Estimated by a model fitted to DFT

surrogate r2SCAN+rVV10 run on F-43m TiCoSb(110) on P42/nmc HfO2(100) finished: work of separation = 1.63 J/m²